Predictions of a model fitted to DFT (not calculations)

According to ML-r²SCAN, Hf2RhNb3 (space group C2/m) has a solar absorptance αs (opaque) of 34.0 %.
At the ML-r²SCAN level, La2CoGaPd (space group P4/mmm) shows a solar absorptance αs (opaque) of 42.0 %.
At the ML-r²SCAN level, InAlSb (space group P21/c) shows a solar absorptance αs (opaque) of 35.1 %.
According to ML-r²SCAN, Ti4PtC2Se (space group P-6m2) has a solar absorptance αs (opaque) of 45.2 %.
According to ML-r²SCAN, Ta6CoRh5 (space group Immm) has a solar absorptance αs (opaque) of 37.1 %.
At the ML-r²SCAN level, LaNiRhSnAs (space group P4/nmm) shows a solar absorptance αs (opaque) of 46.7 %.
At the ML-r²SCAN level, Ba2Zn4InGe3 (space group P-4m2) shows a solar absorptance αs (opaque) of 45.5 %.
At the ML-r²SCAN level, Nb2Ru5Co (space group Amm2) shows a solar absorptance αs (opaque) of 33.5 %.
According to ML-r²SCAN, Ca10Zr4Al2Si5N6 (space group Pmmn) has a solar absorptance αs (opaque) of 60.4 %.
At the ML-r²SCAN level, La5Mg2Al7Au4 (space group C2/m) shows a solar absorptance αs (opaque) of 40.8 %.
According to ML-r2SCAN+rVV10, CsUS2 (space group R-3m) has a solar absorptance αs (opaque) of 78.9 %.
At the ML-r²SCAN level, Ba2IrPd3Sn4 (space group P-4m2) shows a solar absorptance αs (opaque) of 37.6 %.
According to ML-r²SCAN, Nb5Cu2Cd (space group P-62m) has a solar absorptance αs (opaque) of 35.9 %.
According to ML-r²SCAN, Ni4Au5 (space group I4/mmm) has a solar absorptance αs (opaque) of 32.5 %.
According to ML-r²SCAN, Hf2Ti3MnSn3Au3 (space group R-3m) has a solar absorptance αs (opaque) of 47.4 %.
According to ML-r2SCAN+rVV10, Mn3InGaAs4 (space group P-42m) has a solar absorptance αs (opaque) of 58.8 %.